Machine-learning estimates, not calculations

Crystal & Theory & Work of separation [J/m²] \\
\hline
Ta5Ge3 (110) covered by tantalum ditelluride (20-1) & ML-predicted r²SCAN+rVV10 & 1.7 \\